Estimates from a network trained on simulations for known or invented materials.

[ML-DFT-r2SCAN] GaGePo (R-3m): E_form = -0.14 eV atom⁻¹
[ML-DFT-PBEsol] Y15Ti5Ni3Se13 (Cmcm): room-temperature resistivity = 124 μΩ cm
[ML-r2SCAN+rVV10] melt-quenched amorphous In2O3-Ga2O3-SnO2 (molar ratio 66.1:17.4:16.5) (remark: a learned potential made the glass): ΔE_form = -1.81 eV atom⁻¹
[ML-r2SCAN with HSE06 band edges] Mg5ZnO6 (C2/m), B_{i} center, in the growth that favours it most (remark: further charges may be stable): defect formation energy with EF halfway between the VBM and CBM = 5.18 eV
[ML-DFT-r2SCAN] Ta deposited on ZnS(001): specific interfacial energy = 0.14 J/m²
[ML-RPBE] SiC (R-3), (01-12) surface: S adsorption energy (RPBE) = -1.06 eV
[an ML model of the study of adsorption in HSE06 (starting from r2SCAN's structures)] Y2Ni3AuSi4 (P-4m2), (112) surface: ΔE_O* (HSE06) = -1.35 eV
[an ML model of a dielectric-dependent hybrid + SOC] interface of β-Ga0.5Al1.5O3 with β-AlGa0.5In0.5O3 grown on β-Ga2O3(001) (remark: this method failed a lab check): barrier height for electrons going from β-Al1.5Ga0.5O3 to β-AlIn0.5Ga0.5O3 = -1.12 eV
[ML-r2SCAN+rVV10] Mg6Te4SeS (Imm2): estimated band gap Eg = 2.72 eV
[ML-RPBE] Mn5GeSi2 (Amm2), (110) facet: adsorption energy of HCOO calculated with the RPBE functional = -1.43 eV
[ML-DFT-r2SCAN] KGaP2O7 (P2_1/c): estimated band gap Eg = 5.55 eV
[ML-r2SCAN+rVV10 with HSE06 band edges] pyrite-type PdAs2(111) on top of orthorhombic CaCl2(010) (remark: this method failed a lab check): Ec − EF at the interface = 3.40 eV
[ML-r2SCAN with HSE06 band edges] YScO3 (Pnma), Co_{Sc} center (remark: further charges may be stable): transition level ε(-/0) measured from the VBM = 2.62 eV
[an ML model of a learned potential] melt-quenched amorphous Ga2O3–La2O3 (69 mol% Ga2O3, 31 mol% La2O3): density = 4.95 g/cc
[ML-DFT-r2SCAN] melt-quenched amorphous WO3–Nb2O5–ZnO (73.4 mol% WO3, 18.3 mol% Nb2O5, 8.3 mol% ZnO) (remark: a learned potential made the glass): static dielectric constant ε0 = 13.1
[ML-r2SCAN+rVV10 with HSE06 band edges] PdTe2/monolayer GaSe (remark: this method failed a lab check): Ec − EF at the interface = 1.32 eV
[ML-DFT-r2SCAN] LaGdZn2P2O2 (P2_1): K0 = 88 GPa
[ML-DFT-r2SCAN] Y6Sc12Ga4C9 (Imm2), (001) surface: electron work function = 2.95 eV
[ML-DFT-HSE06] Cs2NaP3O9 (P213), Cr on Cs's site (remark: further charges may be stable): transition level ε(-/0) measured from the VBM = 5.95 eV
[ML-DFT-HSE06] melt-quenched amorphous SiO2–Ta2O5 (93 mol% SiO2, 7 mol% Ta2O5) (remark: a learned potential made the glass): estimated electronic band gap taking tail states into account = 5.74 eV
[ML-r2SCAN+rVV10 with HSE06 band edges] cubic SrF2(110)/cubic NaBr(110) interface: barrier height for holes going from SrF2 to NaBr = -3.14 eV
[ML-DFT-r2SCAN] Zr2Cr3Zn7 (P-3m1): E_form = -0.14 eV atom⁻¹
[ML-r2SCAN and r2SCAN+rVV10] Sr3Li2La3AgSe6O3 (Cc): ε_inf = 5.65
[ML-r2SCAN+rVV10] Ni(001)/FeB-type ZrSi(210) stack (remark: this method failed a lab check): interfacial work of separation = 4.08 J/m²
[ML-DFT-r2SCAN] SrZnAsF (P4/nmm): E_form = -2.13 eV atom⁻¹
[ML-DFT-r2SCAN] RbLi4Ce2AlCl16 (P3m1): rigidity modulus = 6.1 GPa
[ML-r2SCAN+rVV10] Cu(100)/monolayer TiS3: rigid work of separation = 1.55 J/m²
[ML-DFT-r2SCAN] Cu2As deposited on AlSb(110): specific interfacial energy = 0.36 J/m²
[ML-r2SCAN+rVV10 with HSE06 band edges] cubic AuZn(110) on top of orthorhombic InGaN2(010) [wurtzite (10-10)] (remark: this method failed a lab check): Ec − EF at the interface = 0.22 eV
[ML-r2SCAN+rVV10] tetragonal SrHCl(001) grown on defect chalcopyrite ZnIn2Se4(100) (remark: this method failed a lab check): interfacial work of separation = 0.17 J/m²
[ML-r2SCAN+rVV10] NaLu2CuSe4 (P3_221), (0001) facet: surface energy σ = 0.61 J/m²
[ML-DFT-r2SCAN] CuTiS (Pmn2_1): estimated band gap Eg = 0.00 eV